Estimates, from a fitted model

For each compound: ML-estimated energy gap [eV]; ML-estimated incompressibility [GPa]
Cd0.98Hg0.02Te: 1.37 40.8
PbBi0.95Ru0.05O2I: 2.19 39.7
PdS0.05O0.95: 0.86 179
Ba3In6Si4P7: 1.04 48.7
Sr0.87Mg0.13TiO3: 3.26 170
C0.94N0.06: 1.76 111
Ca2TaN3: 2.73 96
Pb0.9Ag0.1Se: 0.39 48.7
AlP0.9As0.1: 2.33 87
Al2Se2.85Te0.15: 3.01 36.3
ZrSnGeS6: 1.97 28.6
NdAl3As2H6O14: 5.67 90
BaSiHgSe4: 2.71 31.1
Pr(InSe2)3: 0.99 49.3
Al3VO7: 3.74 132
Ba0.5Sr0.5Si2: 1.17 41.5
TlCuAsSe3: 1.11 28.4
Sb0.4Bi0.6OsSe: 0.35 124
In0.2Ga0.8P: 2.24 82
La2.4Eu0.6VPbO8: 2.46 98
Sr3W2N6: 1.44 117
Ce0.8Eu0.2O1.925: 2.99 187
BaZn2N2: 1.42 90
HgPdSe2O6: 2.47 31.4